# Output of a DFT surrogate for real and hypothetical materials

ML-r²SCAN run on BiZnF5 (P21/c) finished: average LO phonon energy = 44.1 meV